Estimated by a model fitted to DFT

compound  functional  remark  work of separation [J/m²]
hexagonal Nb3S4(10-10)/CsCl-type HoHg(100) stack  ML-predicted r2SCAN+rVV10  -  2.51
LiTaO3(10−10)–RuAl(110) interface  ML-predicted r2SCAN+rVV10  this method failed a lab check: a work of adhesion's change between two substrates  1.41
Fm-3m Rh2P(111) on F-43m InSb(100)  ML-predicted r2SCAN+rVV10  this method failed a lab check: work of separation  1.57
I41/amd Mo2N(001) on Cmcm VB(010)  ML-predicted r2SCAN+rVV10  -  6.55
R32 Ni3S2(21-31) on Pmc21 AlGaN2(100) [wurtzite (11-20)]  ML-predicted r2SCAN+rVV10  this method failed a lab check: work of separation  0.83
orthorhombic Ba2ZnSb2(011)/rhombohedral LaAlO3(10-14) stack  ML-predicted r2SCAN+rVV10  -  1.09
Fd-3m TiW(110) [bcc (110)] on Im-3m Mo(110)  ML-predicted r2SCAN+rVV10  -  6.53
L10 MnPt(101)/α2-Ti3Al(10-10) stack  ML-predicted r2SCAN+rVV10  -  4.23
hexagonal Be(0001)/cubic GeTe(111) stack  ML-predicted r2SCAN+rVV10  this method failed a lab check: work of separation  0.81
Pm-3m TbZn(100) on I4/mcm Ni2B(110)  ML-predicted r2SCAN+rVV10  -  4.07
Sr(111) on NaTaO3(010) (orthorhombic perovskite structure)  ML-predicted r2SCAN+rVV10  this method failed a lab check: a work of adhesion's change between two substrates  0.96
Fm-3m Rh(111) on I4/mcm V5Si3(101)  ML-predicted r2SCAN+rVV10  -  5.53